These calculated values have been blurred a little, so none is exact

Formula, Symmetry, System, Theory, Remark, Result
monoclinic HfO2, -, W occupying one Hf site with one Mg atom in place of a host Hf atom as its nearest neighbour, approximate HSE06, the host may rearrange around Mg_Hf–W_Hf(+2), stabilization energy of the pair in Mg_Hf(0) + W_Hf(+2) → Mg_Hf–W_Hf(+2) 0.56 eV
SiC, P63mc, "P migration by the vacancy mechanism, 4H, on Si's site, paired with a vacancy of Si, charge -2, unpaired electrons: 1", approximate r2SCAN, -, energy barrier for diffusion (excluding formation) (within the (0 0 1) plane) 3.4 eV
wurtzite GaN, P63mc, Fe_Ga-Ge_Ga pair, approximate HSE06, -, "energy lowering upon pairing, Fe_Ga(0) + Ge_Ga(+1) → Fe_Ga–Ge_Ga(+1) 0.19 eV"